Estimates for ideal, clean interfaces

Compound  Theory  Remark  Interface separation energy [J/m2]
CsCl-type NdHg(110) on top of cubic CsH(100)  ML-predicted r2SCAN+rVV10  this method failed a lab check: work of separation  0.54
trigonal Ag2F(01-11) on top of trigonal SrMg2As2(10-11)  ML-predicted r2SCAN+rVV10  this method failed a lab check: work of separation  1.31
Fm-3m K2Pt(111) on F-43m YNiBi(100)  ML-predicted r2SCAN+rVV10  -  1.05
hexagonal MoS2(0001) on top of rhombohedral RbHoS2(0001)  ML-predicted r2SCAN+rVV10  -  0.24
bcc K(110) on top of cubic DyH2(111)  ML-predicted r2SCAN+rVV10  -  0.49
trigonal Ti2O(0001) on top of orthorhombic CrB(010)  ML-predicted r2SCAN+rVV10  -  5.56
orthorhombic ScSi(010) on top of cubic Ba3SnO(110)  ML-predicted r2SCAN+rVV10  -  0.68
monoclinic Pt6Si5(001) on top of CsCl-type NdCd(111)  ML-predicted r2SCAN+rVV10  -  3.07
defect chalcopyrite ZnIn2Te4(100) on top of cubic BaS(100)  ML-predicted r2SCAN+rVV10  -  0.34
c-BN(110) on top of monoclinic Lu2WO6(001)  ML-predicted r2SCAN+rVV10  -  2.31
monoclinic CuAl(11-2) on top of zircon-type HfSiO4(101)  ML-predicted r2SCAN+rVV10  this method failed a lab check: work of separation  1.31
CsCl-type TbZn(100) on top of cubic Cs2GeF6(110)  ML-predicted r2SCAN+rVV10  this method failed a lab check: work of separation  1.67
rutile RuO2(101) on top of trigonal Ag2F(10-10)  ML-predicted r2SCAN+rVV10  -  1.32
paraelectric BaAl2O4(0001) on top of cubic InAs(100)  ML-predicted r2SCAN+rVV10  -  1.12
fcc Au(111) on top of orthorhombic ZrGe2(021)  ML-predicted r2SCAN+rVV10  -  1.94
β-W(100) on top of fcc Au(111)  ML-predicted r2SCAN+rVV10  -  3.95
cubic LaRu2(111) on top of hexagonal LaZn5(0001)  ML-predicted r2SCAN+rVV10  -  2.97
tetragonal Rb2HgO2(110) on top of P-AuBr(001)  ML-predicted r2SCAN+rVV10  -  0.23
CsCl-type TmTl(110) on top of fluorite-type NiSi2(110)  ML-predicted r2SCAN+rVV10  -  2.59
tetragonal Mo2B(211) on top of tetragonal HfH2(101)  ML-predicted r2SCAN+rVV10  -  3.62
cubic CoSi2(110) on top of C15 YPt2(110)  ML-predicted r2SCAN+rVV10  -  3.4
NaTl-type LiGa(100) on top of bcc Li(111)  ML-predicted r2SCAN+rVV10  -  1.45
cubic ScAl3(100) on top of orthorhombic BaPd(010)  ML-predicted r2SCAN+rVV10  -  1.16
Im-3m Na(110) on P63/mmc C(0001)  ML-predicted r2SCAN+rVV10  -  0.45